Learned estimates of DFT results for known or invented materials.

When orthorhombic Ba<sub>18</sub>Ca<sub>6</sub>RuPt<sub>4</sub>Rh<sub>3</sub> (space group #22) is calculated with ML-r2SCAN meta-GGA, the bulk modulus is 17 GPa. We ran ML-r²SCAN+rVV10 on orthorhombic C<sub>13</sub>H<sub>14</sub>Cl<sub>2</sub>CoP<sub>2</sub> (space group #19) and found that its hole mass is 21 m_e. We ran ML-r²SCAN+rVV10 on amorphous In32Ge10Sb10Se48 (remark: a learned potential made the glass) and found that its formation energy is -0.4 eV/atom. When Ba2SrAl2Ge2O10 (space group Cc) (at 300 K) is calculated with ML-r2SCAN meta-GGA, the isotopically pure lattice thermal conductivity is 1.9 W/(m K).